Crystal  Symmetry  Functional  Remark  Result
a-ZrSrOxNy (Zr:Sr = 73:27, O:N = 44:56)  -  ML-r2SCAN with HSE06's shift  a learned potential made the glass; this method failed a lab check  refractive index at 633 nm 2.45
Sc₂NiRu₂Al  No. 72  ML-r2SCAN  -  interband ε2 (3 eV) 16